Properties predicted by machine learning for known or invented materials.

Formula & Symmetry & Method & Result \\
\hline
Nb4RhIr3 & Pmmm & ML-r²SCAN & rms Fermi velocity 6.36 ×10⁵ m/s \\
orthorhombic Ru3Tb2Si5 & Ibam & ML-r²SCAN & resistivity times mean free path along best axis 51.2 ×10⁻¹⁶ Ω m² \\